Estimated by a model fitted to DFT

[surrogate r²SCAN+rVV10] Hf3AlN(021) deposited on Ta2O5(110) (remark: this method failed a lab check: work of separation): ideal work of separation = 2.24 J m⁻²
[surrogate r²SCAN+rVV10] IrSi(011) deposited on HfSe3(001) (remark: this method failed a lab check: work of separation): ideal work of separation = 0.77 J m⁻²
[surrogate r²SCAN+rVV10] V2AlC(0001) deposited on Na(110): ideal work of separation = 1.56 J m⁻²
[surrogate r²SCAN+rVV10] ZrN(100) deposited on Co2MnGe(110): ideal work of separation = 2.75 J m⁻²
[surrogate r²SCAN+rVV10] Ru(10-11) deposited on YB4(100): ideal work of separation = 3.31 J m⁻²
[surrogate r²SCAN+rVV10] IrGe4(10-11) deposited on ZrN(100): ideal work of separation = 1.94 J m⁻²
[surrogate r²SCAN+rVV10] InBi(102) deposited on CoF2(101) (remark: this method failed a lab check: work of separation): ideal work of separation = 0.51 J m⁻²
[surrogate r²SCAN+rVV10] Ag(111) on MgF2(110) (rutile structure) (remark: this method failed a lab check: a work of adhesion's change between two substrates): ideal work of separation = 0.49 J m⁻²
[surrogate r²SCAN+rVV10] LiZnN(110) deposited on cubic ZrO2(110): ideal work of separation = 2.86 J m⁻²
[surrogate r²SCAN+rVV10] Ni(111)–Si-ended Ti3SiC2(0001) (312 MAX type) interface (remark: this method has passed no lab check, and failed one on pairs that react): ideal work of separation = 4.8 J m⁻²
[surrogate r²SCAN+rVV10] ZnSe(111)B deposited on RuGa2(001): ideal work of separation = 1.16 J m⁻²
[surrogate r²SCAN+rVV10] CaGeN2(001) deposited on cubic C(100): ideal work of separation = 4.25 J m⁻²
[surrogate r²SCAN+rVV10] Sr2Nb2O7(010) deposited on Sr3Ti2O7(001): ideal work of separation = 1.02 J m⁻²
[surrogate r²SCAN+rVV10] CoAl(110)–B2O3(01−11) (trigonal boria type) interface (remark: this method failed a lab check: a work of adhesion's change between two substrates): ideal work of separation = 0.42 J m⁻²
[surrogate r²SCAN+rVV10] WSi2(110) deposited on RuB2(110): ideal work of separation = 3.63 J m⁻²
[surrogate r²SCAN+rVV10] Pm-3m SrTl(110) on P63/mmc Tl(10-10): ideal work of separation = 1.02 J m⁻²